These calculated values have been blurred a little, so none is exact.

For the complex formed by a Be substitutional on Ga and interstitial H (Be<sub>Ga</sub>–H<sub>i</sub>) in zinc-blende GaAs (F-43m), we find the approximate HSE06 pairing energy for neutral pair from neutral constituents (energy cost of separating the pair) to be about 2.29 eV.
The approximate r2SCAN interface segregation energy with respect to a bulk-like site in Si<sub>0.5</sub>Ge<sub>0.5</sub> for Be in place of Ge or Si at the interface of Si0.5Ge0.5 on Si(110) (1.19×10¹⁴ per cm²) (remark: the alloy is an ordered stand-in) is 0.15 eV.
[approximate r2SCAN] The energy required to form a vacancy for vacancy-mediated Ti diffusion on the Ru sublattice in hcp Ru is 3.1 eV.
Within approximate HSE06, the pairing energy for E<sub>F</sub> at the CBM (energy cost of separating the pair) for the complex formed by a Zn substitutional on Al and a Zr substitutional on Al (Zn<sub>Al</sub>–Zr<sub>Al</sub>) in 2H-AlN comes to -0.10 eV.
What does approximate r2SCAN give for the energy required to form a vacancy of vacancy-mediated Si diffusion on the Rh sublattice in fcc Rh? 2.1 eV.
The approximate r2SCAN relative energy of the most stable configuration found at 3.86 Å separation (q = 0, closest pair set to zero) for the complex formed by a Cl substitutional on O and a Zn substitutional on Al (Cl<sub>O</sub>–Zn<sub>Al</sub>) in α-Al<sub>2</sub>O<sub>3</sub> (R-3c) is 0.31 eV.
For GaAs/In0.3125Al0.6875As0.375P0.625 on GaAs(110), the approximate HSE06 + spin-orbit coupling VBO (first layer − the second layer) is 0.5 eV.
The value we adopt for the approximate r2SCAN migration barrier for 3D diffusion of diffusion of interstitial Al in rock-salt MgO (1+ charge state) is about 1.32 eV.
For the ΔΦ<sub>Bn</sub> of the a-Ti<sub>0.50</sub>Si<sub>0.50</sub>/Si contact with Si-site S in the film (wide sample #4, site #5, neighbors 6 × Ti, 2 × Si), approximate r2SCAN (VASP, relaxed) yields 0.12 eV.
Method: approximate r2SCAN+rVV10; property: W<sub>sep</sub>; structure: a film of hexagonal V<sub>2</sub>AlC(0001) on Heusler Co<sub>2</sub>FeGa(111); value: about 5.15 J/m^2.
Note that the approximate r2SCAN+rVV10 with HSE06 band edges VBO (film − the substrate) for orthorhombic GeS(100) grown on rhombohedral NiBr<sub>2</sub>(0001) is 1.95 eV.
With exchange and correlation described by approximate r2SCAN+rVV10 with HSE06 band edges, the VBO (film − the substrate) for chalcopyrite CuAlTe<sub>2</sub>(001) grown on trigonal HfS<sub>2</sub>(0001) is 0.39 eV.
Applied to Mg on Hf's site next to Sn on Hf's site in monoclinic HfO2 (P21/c), approximate HSE06 gives the metastable charge-state transition level (-3/-4) referenced to the VBM as 4.07 eV.
